Learned estimates of DFT results for possibly hypothetical materials.

At the ML-HSE06 level, NiInPaS3 (space group Fddd) shows an estimated VBM–CBM gap of 1.0 eV.
At the ML-r2SCAN+rVV10 level, PtCoO2(0001) deposited on BaZn2P2(0001) [P-3m1] (remark: this method failed a lab check) shows an ideal work of separation (W_sep) of 3.6 J/m2.
At the ML-r²SCAN level, crystalline Ti3MoN4 on amorphous ZrO2 (remark: a learned potential made the glass; this method failed a lab check) shows a gate electrode EWF of 3.7 eV.
According to ML-r²SCAN, Cu4Sn5Pd2Pt5W2 (space group #139) has an unscreened plasma frequency of 4.0 eV.